Machine-learning estimates, not calculations

| crystal | theory | remark | result |
|---|---|---|---|
| WC (10-11) on top of W2B (101) | estimated r2SCAN+rVV10 | - | work of interfacial separation 6.1 J m-2 |
| Ag (111) on top of RuSb2 (110) | estimated r2SCAN+rVV10 | this method failed a lab check: work of separation | work of interfacial separation 1.3 J m-2 |
| HgIn (01-12) on top of HoTe (100) | estimated r2SCAN+rVV10 | - | work of interfacial separation 1.1 J m-2 |
| Al (001)/SrO (001) (rock salt structure) interface | estimated r2SCAN+rVV10 | this method failed a lab check: a work of adhesion's change between two substrates | work of separation (WoS) 1 J m-2 |
| Pm-3m ScAl3(100) on I-42d MgGeAs2(001) | estimated r2SCAN+rVV10 | this method failed a lab check: work of separation | work of interfacial separation 1.9 J m-2 |
| Fd-3m NdPt2(100) on P42/mmc PtS(101) | estimated r2SCAN+rVV10 | this method failed a lab check: work of separation | work of interfacial separation 2.4 J m-2 |
| Be (0001) on top of MgAl2O4 (100) | estimated r2SCAN+rVV10 | this method failed a lab check: work of separation | work of interfacial separation 1.5 J m-2 |
| Li3Sb (100) on top of LaOF (001) | estimated r2SCAN+rVV10 | - | work of interfacial separation 1.1 J m-2 |
| TaB (111) on top of WC (10-10) | estimated r2SCAN+rVV10 | - | work of interfacial separation 4.8 J m-2 |
| Tc (0001) on top of ZrTe5 (010) | estimated r2SCAN+rVV10 | - | work of interfacial separation 1.4 J m-2 |
| Ni3Si (110) on top of Nb5Te4 (100) | estimated r2SCAN+rVV10 | - | work of interfacial separation 2.2 J m-2 |
| Ta2N (11-2-1) on top of Pd (111) | estimated r2SCAN+rVV10 | - | work of interfacial separation 4.7 J m-2 |
| CrSi2 (10-10) on top of InBr (010) | estimated r2SCAN+rVV10 | - | work of interfacial separation 1.3 J m-2 |
| TaIr3 (110) on top of Ca (100) | estimated r2SCAN+rVV10 | - | work of interfacial separation 3.1 J m-2 |
| CoPt (101) on top of KCl (110) | estimated r2SCAN+rVV10 | this method failed a lab check: work of separation | work of interfacial separation 0.5 J m-2 |
| P63/mcm Hf5Ge3(0001) on Pm-3m CoAl(110) | estimated r2SCAN+rVV10 | - | work of interfacial separation 3.3 J m-2 |
| monoclinic MoO2 (010) on top of ZrW2 (111) | estimated r2SCAN+rVV10 | - | work of interfacial separation 4.1 J m-2 |
| Cr3C2 (100) on top of MnPt (110) | estimated r2SCAN+rVV10 | - | work of interfacial separation 4.2 J m-2 |
| Fm-3m MgO(100) on R-3m TlBiS2(10-14) | estimated r2SCAN+rVV10 | - | work of interfacial separation 0.5 J m-2 |
| CuPd (110)/RhSi (110) (FeSi structure) interface | estimated r2SCAN+rVV10 | this method has passed no lab check, and failed one on pairs that react | work of separation (WoS) 3.4 J m-2 |
| hexagonal NbN (10-12) on top of BaPbO3 (100) | estimated r2SCAN+rVV10 | this method failed a lab check: work of separation | work of interfacial separation 5.3 J m-2 |
| PbF2 (111) on top of GaS (0001) | estimated r2SCAN+rVV10 | - | work of interfacial separation 0.3 J m-2 |
| Pmmn Cu3Ge(001) on R-3c Ga2O3(0001) | estimated r2SCAN+rVV10 | this method failed a lab check: work of separation | work of interfacial separation 1.3 J m-2 |
| tetragonal MoO2 (001) on top of TaGe2 (10-11) | estimated r2SCAN+rVV10 | - | work of interfacial separation 1.5 J m-2 |
| hexagonal Co (10-11) on top of Ti2AlN (0001) | estimated r2SCAN+rVV10 | - | work of interfacial separation 5.2 J m-2 |
| Ni2In3 (10-10) on top of RbSmS2 (10-14) | estimated r2SCAN+rVV10 | this method failed a lab check: work of separation | work of interfacial separation 1 J m-2 |
| Ti2GaC (0001) on top of LuRh2 (111) | estimated r2SCAN+rVV10 | - | work of interfacial separation 5.3 J m-2 |
| Cu (111) on top of CaCd2Sb2 (10-11) | estimated r2SCAN+rVV10 | this method failed a lab check: work of separation | work of interfacial separation 1.5 J m-2 |
| Fm-3m Ag(100) on I4/mmm Sr4As2O(101) | estimated r2SCAN+rVV10 | this method failed a lab check: work of separation | work of interfacial separation 1 J m-2 |
| Pr (0001) on top of Pd7Se2 (001) | estimated r2SCAN+rVV10 | - | work of interfacial separation 3.4 J m-2 |
| HfN (100) on top of YIr2 (111) | estimated r2SCAN+rVV10 | - | work of interfacial separation 2.7 J m-2 |
| BaSnO3 (100) on top of LaYO3 (100) | estimated r2SCAN+rVV10 | - | work of interfacial separation 1.7 J m-2 |